Estimated by a model fitted to DFT

- Zr3Al3C5(0001)/FeNi3(111) stack: ML-r2SCAN+rVV10 work of separation 3.5 J m⁻²
- Ta2C(0001)/Pt3Ge(101) stack: ML-r2SCAN+rVV10 work of separation 5.4 J m⁻²
- Ir(001) on ZnTiO3(0001) (ilmenite structure): ML-r2SCAN+rVV10 (remark: this method failed a lab check: a work of adhesion's change between two substrates) work of separation 1.3 J m⁻²
- Ti2N(110)/Ta2GaC(0001) stack: ML-r2SCAN+rVV10 work of separation 4.1 J m⁻²
- P-6m2 ZrTe(10-11) on Pnma Ir2Si(010): ML-r2SCAN+rVV10 work of separation 3.3 J m⁻²
- NbP(101)/CoCr2O4(110) stack: ML-r2SCAN+rVV10 (remark: this method failed a lab check: work of separation) work of separation 2.7 J m⁻²
- P63/mmc V2AlC(0001) on R-3 MgTiO3(0001): ML-r2SCAN+rVV10 (remark: this method failed a lab check: work of separation) work of separation 3.1 J m⁻²
- P21/c Pd7Se2(001) on C2/m As2Te3(001): ML-r2SCAN+rVV10 (remark: this method failed a lab check: work of separation) work of separation 1.5 J m⁻²